{"formula": "C3H11NO7P2Be", "sg": "P-1", "xc": "ML-r2SCAN+rVV10", "hole mass [m_e]": 12.9}
{"formula": "SrAcGaS₄", "sg": "P2₁/m", "xc": "ML-r2SCAN+rVV10", "hole mass [m_e]": 0.67}
{"formula": "SiMgCrO4", "sg": "P21/m", "xc": "ML-r2SCAN+U", "hole mass [m_e]": 10.7}
{"formula": "Cs₂LaScSe₄", "sg": "P2/m", "xc": "ML-r2SCAN+rVV10", "hole mass [m_e]": 0.82}
{"formula": "CsRb(N₃)₂", "sg": "I422", "xc": "ML-r²SCAN", "hole mass [m_e]": 5.7}
{"formula": "Mg₂Hg₂TeSe₃", "sg": "C2", "xc": "ML-r2SCAN+rVV10", "hole mass [m_e]": 0.78}
{"formula": "KTl3In2I6", "sg": "C2/m", "xc": "ML-r2SCAN+rVV10", "hole mass [m_e]": 0.64}
{"formula": "Rb₂AgAlCl₆", "sg": "Fm3̄m", "xc": "ML-r2SCAN+rVV10", "hole mass [m_e]": 1.11}
{"formula": "K₃Rb₆In₂GaF₁₈", "sg": "P4̄", "xc": "ML-r²SCAN", "hole mass [m_e]": 27.4}
{"formula": "Mg15Si3C2O25", "sg": "C2/m", "xc": "ML-r²SCAN", "hole mass [m_e]": 11.6}
{"formula": "CuAl₂PSe₂", "sg": "I4̄m2", "xc": "ML-r²SCAN", "hole mass [m_e]": 0.93}
{"formula": "SnC", "sg": "R3m", "xc": "an ML model of a calculation of effective masses (r2SCAN on HSE06's structure, without spin-orbit coupling)", "mean hole mass [mₑ]": 0.71}
{"formula": "defect chalcopyrite HgAl₂S₄", "xc": "ML-r2SCAN+rVV10", "hole mass [m_e]": 2.13}
{"formula": "ScCrAsO6", "sg": "P42nm", "xc": "ML-r2SCAN+U", "hole mass [m_e]": 2.76}
{"formula": "VCoPPbO₈", "sg": "P2₁/m", "xc": "ML-r2SCAN+U", "hole mass [m_e]": 5.3}
{"formula": "Rb₂(SeH)Br", "sg": "P2₁/m", "xc": "ML-r2SCAN+rVV10", "hole mass [m_e]": 3.8}
{"formula": "Tl2ZrI5F", "sg": "C2/c", "xc": "ML-r2SCAN+rVV10", "hole mass [m_e]": 0.85}
{"formula": "C4H14Cl2N2", "sg": "P21/c", "xc": "ML-r2SCAN+rVV10", "hole mass [m_e]": 5.1}
{"formula": "KLiMg₂Cu₂I₂Cl₄", "sg": "I222", "xc": "ML-r2SCAN+rVV10", "hole mass [m_e]": 1.76}
{"formula": "Ba₃Bi₃SeClO₈", "sg": "P1̄", "xc": "ML-r²SCAN", "hole mass [m_e]": 1.58}
{"formula": "C5H7ClNO4PZn", "sg": "P21/c", "xc": "ML-r2SCAN+rVV10", "hole mass [m_e]": 7.6}
{"formula": "ZnNi₄O₅", "sg": "I4/m", "xc": "ML-r2SCAN+U", "hole mass [m_e]": 1.62}
{"formula": "Rb3Sc3TiP4Se11", "sg": "P-1", "xc": "ML-r2SCAN+rVV10", "hole mass [m_e]": 5.8}
{"formula": "Cs₂ReCl₄F₂", "sg": "I4/mmm", "xc": "ML-r2SCAN+rVV10", "hole mass [m_e]": 7.0}